These calculated values have been blurred a little, so none is exact

Si2N2O (space group Cmc21), N on O's site next to a vacancy of O by approximate HSE06 → binding energy (positive if they attract) (between neutral defects) -0.27 eV
hcp Ti, interstitial He (He_i) diffusion by approximate r2SCAN → migration barrier (in all three dimensions) 0.57 eV
beta-N4Si3, P–vacancy defect pair (P_Si–Vac_Si) by approximate HSE06 (remark: the host may rearrange around P_Si–v_Si(0); the host may rearrange around P_Si–v_Si(-1); P_Si–v_Si can rearrange into a lower defect) → transition level above valence band (0/-1) 0.96 eV
MgO, Ga–vacancy defect pair (Ga_Mg–Vac_Mg) by approximate HSE06 → binding energy (positive if they attract) (Ga_Mg(+1) + v_Mg(-2) → Ga_Mg–v_Mg(-1)) 0.82 eV
diamond cubic Si (space group Fd-3m), C on Si's site next to P on Si's site by approximate HSE06 → binding energy (positive if they attract) (Fermi level at mid-gap) -0.73 eV
bulk 2H-S2W, interstitial Ni (Ni_i) diffusion, q=0 by approximate r2SCAN → migration barrier (within the (0 0 1) plane) 1.5 eV
4H-SiC (space group P63mc), S on C's site next to a vacancy of Si by approximate HSE06 (remark: S_C–v_Si can rearrange into a lower defect) → transition level above valence band (0/-1) 2.02 eV
cubic In2O3, Ge–Zn defect pair (Ge_In–Zn_In) by approximate HSE06 → binding energy (positive if they attract) (Ge_In(+1) + Zn_In(0) → Ge_In–Zn_In(+1)) 0.08 eV